Estimates for ideal, clean interfaces

{"formula": "GdFeO3-type SrRuO3(010)/orthorhombic TiP2S6(100) junction", "xc": "surrogate r2SCAN+rVV10", "remark": "this method failed a lab check: work of separation", "work per unit area to separate the interface into two free surfaces [J m-2]": 0.6}
{"formula": "Fd-3m ZrW2(100) on P4/nmm ThOS(001)", "xc": "surrogate r2SCAN+rVV10", "remark": "this method failed a lab check: work of separation", "work per unit area to separate the interface into two free surfaces [J m-2]": 2.3}
{"formula": "tetragonal V8N(100)/cubic GaSb(110) junction", "xc": "surrogate r2SCAN+rVV10", "remark": "this method failed a lab check: work of separation", "work per unit area to separate the interface into two free surfaces [J m-2]": 3}
{"formula": "D0a Cu3Al(001)/orthorhombic AlGaN2(110) [wurtzite (10-10)] junction", "xc": "surrogate r2SCAN+rVV10", "remark": "this method failed a lab check: work of separation", "work per unit area to separate the interface into two free surfaces [J m-2]": 2.2}
{"formula": "cubic TiW(100) [bcc (100)]/cubic LaRh2(111) junction", "xc": "surrogate r2SCAN+rVV10", "work per unit area to separate the interface into two free surfaces [J m-2]": 3.4}
{"formula": "full-Heusler Co2MnSn(111)/cubic ZrRu(110) junction", "xc": "surrogate r2SCAN+rVV10", "work per unit area to separate the interface into two free surfaces [J m-2]": 4.3}
{"formula": "cubic CoAl(110)/cubic Si(110) junction", "xc": "surrogate r2SCAN+rVV10", "remark": "this method failed a lab check: work of separation", "work per unit area to separate the interface into two free surfaces [J m-2]": 3.3}
{"formula": "cubic Pd13Te3(100)/sodalite-type Ca4Al6O13(100) junction", "xc": "surrogate r2SCAN+rVV10", "remark": "this method failed a lab check: work of separation", "work per unit area to separate the interface into two free surfaces [J m-2]": 1.2}